Surrogate-model predictions

[estimated HSE06] bixbyite In2O3, single N atom replacing O as a nearest neighbour of a single Cr interstitial: binding energy in the neutral charge state = 1.69 eV
[ML-estimated HSE06] rutile SnO2 [P42/mnm], Y at a Sn site beside substitutional Si on the Sn sublattice (remark: shallow levels aren't counted): transition level for +1/0 relative to the VBM = 0.57 eV
[surrogate HSE06] baddeleyite-type HfO2, W atom occupying a Hf site paired with a Co atom at an interstitial site: binding energy of the complex formed via W_Hf(-1) + Co_i(-1) → W_Hf–Co_i(-2) = 0.79 eV
[estimated HSE06] rutile GeO2, Ba on Ge's site next to interstitial Mn (remark: shallow levels aren't counted): E(0/-1) − E_VBM = 3.3 eV
[surrogate HSE06] wurtzite AlN, Mg on Al's site next to Sn on Al's site: binding energy of the pair in charge state -2 = -0.32 eV
[ML-estimated HSE06] Si [Fd-3m], Hf migration by the interstitial mechanism, diamond-cubic, charge +2: rate-limiting migration barrier = 2.02 eV
[surrogate HSE06] Al2O3, -1 state of Ga on interstitial sites, θ-phase: migration barrier = 0.46 eV
[ML-HSE06] A-type La2O3, O atom at an interstitial site beside a Be interstitial: pair binding energy at total charge -2 = 0.49 eV
[ML-HSE06] MgO [Fm-3m], Ga on Mg's site next to interstitial Li (remark: shallow levels aren't counted): CBM-referenced depth of ε(+2/0) = 1.43 eV
[ML-HSE06] α-quartz SiO2 [P3221], Be-on-Si substitution directly beside a single Ga atom replacing Si: fixed-charge binding energy for Be_Si(-2) + Ga_Si(-1) → Be_Si–Ga_Si(-3) = -2.01 eV
[surrogate HSE06] hexagonal BN, scandium at a boron site paired with substitutional strontium on the boron sublattice (remark: shallow levels aren't counted): position of the +2/+1 level above the VBM = 0.15 eV
[surrogate HSE06] Hf0.5Zr0.5O2 in hafnia's polar orthorhombic form, with Hf and Zr in alternate (001) planes, complex of Ta substituting for Hf and W substituting for Hf: binding energy (positive if they attract) (Ta_Hf(+1) + W_Hf(+2) → Ta_Hf–W_Hf(+3)) = 0.02 eV